crystal & symmetry & case & method & remark & result \\
\hline
SrSnAsP & I212121 & - & ML-r2SCAN+rVV10 and r2SCAN & - & single-crystal elastic constant C44 19.6 GPa \\
Li$_{4}$Tl$_{2}$Cu$_{3}$Se$_{6}$ & P3m1, #156 & - & ML-r2SCAN+rVV10 & - & interband imaginary permittivity ε″ at 2 eV 1.88 \\
V$_{12}$Pt$_{3}$Al & Pmmm, #47 & - & ML-r²SCAN & - & N(E$_{F}$) with SOC 0.97 per eV per atom \\
KPrTe$_{2}$ & R$\bar{3}$m, #166 & at a temperature of 300 K & ML-r2SCAN+rVV10 & - & 90% quantile of the κ$_{L}$-weighted phonon frequency distribution 93 1/cm \\
Ba$_{2}$MgAs$_{2}$ & Cmc2$_{1}$, #36 & Sm atom occupying a Ba lattice site (SmBa), at the chemical potential limit most favorable to the defect & ML-r2SCAN+rVV10 with HSE06 band edges & further charges may be stable & defect formation energy at the valence band maximum (q = -1) 3.03 eV \\
Mg$_{3}$Rh$_{2}$PtIn$_{3}$ & P$\bar{6}$2m, #189 & - & ML-r²SCAN & - & reflectance at a wavelength of 550 nm 48.3 % \\
Nb$_{12}$Co$_{2}$Ni$_{2}$PN & Pbam, #55 & - & ML-r²SCAN & - & highest magnetic moment on any atom 1.37 μB \\
Te$_{8}$H$_{8}$N$_{2}$O & P$\bar{1}$, #2 & - & ML-r2SCAN+rVV10 shifted to the HSE06 gap & - & V$_{d}$ 5.86 \\
Ca$_{14}$Al$_{8}$Ge$_{3}$ & R$\bar{3}$, #148 & - & ML-r²SCAN & probably metallic, and in good metals electrons carry most of the heat & theoretical minimum κ$_{L}$ 0.745 W/(m K) \\
Zr$_{4}$VAs & P4/mcc, #124 & - & ML-r²SCAN & - & B 110 GPa \\
Sc7Pd3H8 & P4/mmm & - & ML-r²SCAN & - & cohesive energy of the solid 3.99 eV atom⁻¹ \\
Fm-3m KCl(110) on Fm-3m PbTe(100), fit 2 & - & - & ML-r2SCAN+rVV10 with HSE06 band edges & - & CBO (film relative to the substrate) 2.99 eV \\
Cs$_{2}$F$_{3}$ & C2/m, #12 & - & ML-r2SCAN with spin–orbit coupling & - & conduction-electron spin splitting 0.0 meV \\
antimony telluride & R$\bar{3}$, #148 & at a temperature of 300 K & ML-r²SCAN & - & wave-like tunneling share of κ$_{L}$ in percent 11.9 \\
Y$_{2}$F$_{3}$CuGa$_{4}$ & P$\bar{4}$m2, #115 & - & ML-r²SCAN & - & average interband ε₂ between 800 and 2500 nm 22.3 \\
ordered Ta$_{0.75}$Nb$_{0.25}$Cr$_{2}$ & P3m1, #156 & - & ML-r²SCAN & - & E$_{coh}$ (SOC) 4.68 eV atom⁻¹ \\
La$_{3}$Ce$_{3}$Ga$_{3}$As & I2$_{1}$2$_{1}$2$_{1}$, #24 & - & ML-r²SCAN & - & total density of states (TDOS) at E$_{F}$ 0.85 per eV per atom \\
Y$_{3}$BiO$_{6}$ & P$\bar{1}$, #2 & - & ML-r²SCAN & - & intensity of the strongest infrared line 1170 km/mol \\
Zn$_{3}$NiSn$_{4}$F$_{16}$ & C2/c, #15 & - & ML-r2SCAN+rVV10 & - & gap to the next-higher conduction band 0.09 eV \\
Lu$_{2}$Al$_{7}$ & R$\bar{3}$m, #166 & - & ML-r²SCAN & - & mean atomic volume 18.4 Å^3/atom \\
VMo$_{3}$O$_{11}$Cl & Pc, #7 & - & ML-r²SCAN & - & cohesive energy of the solid 5.45 eV atom⁻¹ \\
Sr3Pd2Ag3 & Cmcm & - & ML-r²SCAN & - & bare intraband plasma frequency ħω_p 3.23 eV \\
LaNiAg & Pnma, #62 & - & ML-r²SCAN & - & maximum plasma frequency 3.36 eV \\
Ba$_{2}$CuGeSi$_{2}$ & Fmmm, #69 & - & ML-r²SCAN & - & minimum plasma frequency 0.93 eV \\
Li$_{8}$Mn$_{3}$ & R$\bar{3}$m, #166 & - & ML-r²SCAN & - & cohesive energy of the solid 2.01 eV atom⁻¹ \\
Ni$_{4}$ZnSn$_{5}$ & P4/mmm, #123 & - & ML-r²SCAN & - & absorption cross section per particle volume (C$_{abs}$/V) for a small sphere immersed in water, 700 to 1350 nm 4.41 μm²/μm³ \\
AgInSeTe & Cc, #9 & - & ML-r2SCAN with spin–orbit coupling & - & conduction-electron spin splitting 5.9 meV \\
CuGa2GeO6 & C2/c & - & ML-r²SCAN & - & electronic band gap at the r2SCAN level without SOC 1.36 eV \\
Zr$_{2}$FeRhC & P4/mmm, #123 & - & ML-r²SCAN & - & interband imaginary permittivity ε″ at 2 eV 18.1 \\
Fr$_{4}$Mg$_{2}$Se$_{3}$SO$_{12}$ & C2, #5 & - & ML-r²SCAN & - & gap to the next-higher conduction band 0.93 eV \\
K3MnTl2SnF9 & P21/c & - & ML-r2SCAN with spin–orbit coupling & - & conduction-electron spin splitting 0.0 meV \\
KNiAsO$_{4}$ & R$\bar{3}$, #148 & - & ML-r2SCAN+U and HSE06 & - & normal-incidence reflectivity from ε$_{∞}$ 0.0668 \\